Machine-learning estimates, not calculations

Ru2Si(010) with a NiSi2(110) overlayer | ML-estimated r²SCAN+rVV10 | work of separation 3.7 J/m²
TiRe(110) with a Nb2B3(010) overlayer | ML-estimated r²SCAN+rVV10 | work of separation 4.6 J/m²
Pm-3m LiTl(111) on Pnma IrSi(101) | ML-estimated r²SCAN+rVV10 | work of separation 1.9 J/m²
Fe2P-structured Pd2Si(10−11) covered by Ru(0001) | ML-estimated r²SCAN+rVV10 (remark: this method has passed no lab check, and failed one on pairs that react) | work of separation 3.6 J/m²
Li3Sb(100) with a Li2AgSb(100) overlayer | ML-estimated r²SCAN+rVV10 | work of separation 1.7 J/m²
HfSe3(101) with an YRh2(100) overlayer | ML-estimated r²SCAN+rVV10 (remark: this method failed a lab check: work of separation) | work of separation 2.8 J/m²
SrS2(001) with a CuAl2(211) overlayer | ML-estimated r²SCAN+rVV10 (remark: this method failed a lab check: work of separation) | work of separation 2 J/m²
MoP(10-10) with a NbRu(110) overlayer | ML-estimated r²SCAN+rVV10 | work of separation 4.2 J/m²